At the ML-r2SCAN meta-GGA level, BaBi2O6 [No. 162] shows a high-frequency dielectric constant ε∞ of 4.00.
At the ML-r2SCAN+rVV10 with HSE06 band edges level, SiSe2(100) [Ibam] on Y3TaO7(100) [C2221], lattice match 3 shows a VBO (SiSe2 relative to Y3TaO7) of -0.30 eV.
At the ML-r2SCAN meta-GGA level, Cu3ZnRe6TaTe3S7 [No. 161] shows an estimated band-gap energy of 1.12 eV.
According to ML-r2SCAN meta-GGA, ScOF [No. 59] has a r2SCAN-BTE orientationally averaged lattice thermal conductivity at room temperature in the isotopically pure limit of 11.4 W/m·K.